These calculated values have been blurred a little, so none is exact.

Based on approximate DFT-HSE06, the binding energy (positive if they attract) (between neutral defects) for Cl on O's site next to Cu on Zn's site in wurtzite ZnO (P63mc) is estimated at 1.05 eV.
When Ge replacing Ga adjacent to Fe replacing Ga (Ge_Ga–Fe_Ga) in beta-Ga2O3 is treated with approximate DFT-HSE06, the binding energy (positive if they attract) (between neutral defects) is 0.99 eV.
For the unrelaxed work of separation of the TiN (110)–ML PtSe2 interface (remark: the sheet didn't stay whole), approximate r2SCAN+rVV10 yields about 1.5 J/m².
For reference, the approximate DFT-HSE06 transition level above valence band (0/-1) for Li replacing Ga adjacent to Ca replacing Ga (Li_Ga–Ca_Ga) in beta-Ga2O3 is 1.5 eV.
Next is Ge migration by the interstitial mechanism in AlAs (F-43m, zinc-blende, charge 0), where approximate DFT-r2SCAN puts the migration barrier (in all three dimensions) at about 0.97 eV.
Question: For C replacing O adjacent to B replacing Si (C_O–B_Si) in low quartz (SiO2), what is the transition level below conduction band (0/-1) in approximate DFT-HSE06? Answer: 2.48 eV.
The short answer is that the approximate DFT-r2SCAN transition level above valence band (+2/+1) for N replacing O (N_O) in HfZrO4 (Pc, No. 7, alloy with ordered site occupancy) is about 1.19 eV.
Entry for the P-doped a-Ti0.50Si0.50/Si contact (wide sample 5, dopant on Si site 19 in the film, next to 7 Ti + 2 Si): approximate HSE06 (VASP, unrelaxed, datasets: semicore) shift of the electron barrier = 0.0 eV.
Density functional theory with approximate DFT-r2SCAN puts the lowest energy found relative to the nearest pair (charge -2, 3.85 Å apart) for substitutional Al adjacent to substitutional Al (Al_Si–Al_Si) in c-Si at -0.62 eV.
Within the approximate DFT-HSE06 approximation, the migration barrier (along [0 0 1]) for interstitial Ca diffusion in rutile SnO2 (P42/mnm, No. 136, q = +2) takes the value about 0.2 eV.
In approximate DFT-r2SCAN, the activation energy of diffusion associated with vacancy-assisted diffusion of substitutional Re on Mo sites in bcc Mo (Im-3m, No. 229) is 4.95 eV.
Within the approximate DFT-r2SCAN approximation, the segregation energy (from the interior of In0.5Al0.5As) for N incorporated on As or P sites at the In0.5Al0.5As/InP(001) heterojunction interface (incorporated dose: 0.72x10^14 at/cm2) takes the value 0.23 eV.
